Machine-learning estimates for possibly hypothetical materials (not first-principles results)

[ML-DFT-HSE06] monoclinic C32H37BrSe5 in P21: estimated band gap = 3.01 eV
[ML-r²SCAN with HSE06 band edges] monoclinic SbNSe in P21/c, nitrogen self-interstitial (remark: further charges may be stable): (0/-) CTL above the VBM = 0.81 eV
[ML-DFT-HSE06] monoclinic Th2HfRb6Te9 in P2/c: estimated band gap = 1.94 eV
[ML-DFT-r2SCAN] orthorhombic Pd2C in Pnnm: estimated band gap = 0.00 eV